* In6AuGa5 [Cmmm]: ML-r2SCAN meta-GGA imaginary part of the dielectric constant due to interband transitions at 1.25 eV 51
* PdHo5Sb2 [Pnma, #62]: ML-r2SCAN+rVV10 imaginary part of the dielectric constant due to interband transitions at 1.25 eV 23
* Pt5VP [P4/mmm, #123]: ML-r2SCAN meta-GGA imaginary part of the dielectric constant due to interband transitions at 1.25 eV 29
* PdAl6Sc2 [C2/m, #12]: ML-r2SCAN meta-GGA imaginary part of the dielectric constant due to interband transitions at 1.25 eV 35
* YAgRu [P4/nmm]: ML-r2SCAN meta-GGA imaginary part of the dielectric constant due to interband transitions at 1.25 eV 31
* Ni21Ca2B6 [Fm-3m, #225]: ML-r2SCAN meta-GGA imaginary part of the dielectric constant due to interband transitions at 1.25 eV 31
* PtNb2Te6 [C2/m, #12]: ML-r2SCAN+rVV10 imaginary part of the dielectric constant due to interband transitions at 1.25 eV 11
* YIrAu2 [P31m]: ML-r2SCAN meta-GGA imaginary part of the dielectric constant due to interband transitions at 1.25 eV 30
* DyLu3Hg4 [Im-3m]: ML-r2SCAN meta-GGA imaginary part of the dielectric constant due to interband transitions at 1.25 eV 16
* IrGa9AlNbSc2 [Cmcm, #63]: ML-r2SCAN meta-GGA imaginary part of the dielectric constant due to interband transitions at 1.25 eV 36
* GaPdSr [P-6m2, #187]: ML-r2SCAN meta-GGA imaginary part of the dielectric constant due to interband transitions at 1.25 eV 14
* In7Ag5As7Pt14Au [P-6m2, #187]: ML-r2SCAN meta-GGA imaginary part of the dielectric constant due to interband transitions at 1.25 eV 31
* Zn4Pt3MgCa2 [P-4m2, #115]: ML-r2SCAN meta-GGA imaginary part of the dielectric constant due to interband transitions at 1.25 eV 30
* Zn2V3Zr3Si4 [F-43m, #216]: ML-r2SCAN meta-GGA imaginary part of the dielectric constant due to interband transitions at 1.25 eV 30
* Ti8Li3B18 [P-6m2, #187]: ML-r2SCAN+rVV10 imaginary part of the dielectric constant due to interband transitions at 1.25 eV 18
* AuAgZrMg [F-43m, #216]: ML-r2SCAN meta-GGA imaginary part of the dielectric constant due to interband transitions at 1.25 eV 23
* Au2Sn2VNb7C4 [P4/mmm, #123]: ML-r2SCAN meta-GGA imaginary part of the dielectric constant due to interband transitions at 1.25 eV 35
* AuZn2Mo [P4/mmm, #123]: ML-r2SCAN meta-GGA imaginary part of the dielectric constant due to interband transitions at 1.25 eV 23
* In2Pt3Mg2 [R3m, #160]: ML-r2SCAN meta-GGA imaginary part of the dielectric constant due to interband transitions at 1.25 eV 28
* MnBi3 [Fm-3m]: ML-r2SCAN meta-GGA imaginary part of the dielectric constant due to interband transitions at 1.25 eV 34
* HfYAg4 [Cmmm]: ML-r2SCAN meta-GGA imaginary part of the dielectric constant due to interband transitions at 1.25 eV 21
* MnCrZr2 [P4/mmm, #123]: ML-r2SCAN meta-GGA imaginary part of the dielectric constant due to interband transitions at 1.25 eV 25
* FeCrAl7Ta3Ge4 [Cmcm, #63]: ML-r2SCAN meta-GGA imaginary part of the dielectric constant due to interband transitions at 1.25 eV 28
* Pt21Ag4VAlMn [Pmmm, #47]: ML-r2SCAN meta-GGA imaginary part of the dielectric constant due to interband transitions at 1.25 eV 46